Surrogate-model predictions

- Zr₂Si(211) (I4/mcm)/YSi₂(101̄1) (P6/mmm) stack: ML-r2SCAN+rVV10 work of separation 2.58 J/m²
- Pt₂Si₃(101̄0) (P6₃/mmc)/PbZrO₃(100) (Pbam) stack: ML-r2SCAN+rVV10 (remark: this method failed a lab check: work of separation) work of separation 1.21 J/m²
- Nb₃Al₂C(100) (P4₁32)/NbIr(100) (P4/mmm) stack: ML-r2SCAN+rVV10 work of separation 4.65 J/m²
- Mg(0001) (P6₃/mmc)/La₁₀Si₈O₃(101̄0) (P6/mmm) stack: ML-r2SCAN+rVV10 work of separation 1.33 J/m²
- P42/mnm GeO2(110) on Fm-3m SrF2(110): ML-r2SCAN+rVV10 work of separation 0.66 J/m²
- Sc(0001)–IrO₂(101) (rutile structure) interface: ML-r2SCAN+rVV10 (remark: this method has passed no lab check, and failed one on pairs that react) work of separation 6.74 J/m²
- TiAl(101)–N-terminated Ta₂N(0001) (ε-Fe2N structure) interface: ML-r2SCAN+rVV10 (remark: this method has passed no lab check, and failed one on pairs that react) work of separation 3.73 J/m²
- ScB₂(101̄1) (P6/mmm)/Sc₂O₂S(0001) (P6₃/mmc) stack: ML-r2SCAN+rVV10 (remark: this method failed a lab check: work of separation) work of separation 1.18 J/m²
- Ga(010) on Al2O3(0001) (corundum structure): ML-r2SCAN+rVV10 (remark: this method failed a lab check: a work of adhesion's change between two substrates) work of separation 0.92 J/m²
- V₃Ge(100) (Pm3̄n)/Co(0001) (P6₃/mmc) stack: ML-r2SCAN+rVV10 work of separation 4.32 J/m²
- C(0001) (P6₃/mmc)/SrAg₅(101̄0) (P6/mmm) stack: ML-r2SCAN+rVV10 work of separation 0.69 J/m²
- PtAl(110) (P2₁3)/MgGeN₂(100) (Pna2₁) stack: ML-r2SCAN+rVV10 (remark: this method failed a lab check: work of separation) work of separation 2.28 J/m²